- monoclinic Co1 La3 Mn3 Si1 Ta4 [C2/m, no. 12]: ML-r2SCAN intraband plasma frequency 1.99 eV
- cubic Ac2 Ca1 O4(100) [Fd-3m, no. 227]: ML-PBEsol IP 3.94 eV
- ZrTe2/single-layer PdS2 contact: ML-r2SCAN+rVV10 work per unit area to rigidly separate the interface 0.26 J/m^2
- rhombohedral Bi3 Ce2 Ru1(10-11) [R-3m, no. 166]: ML-RPBE RPBE adsorption energy of N -0.33 eV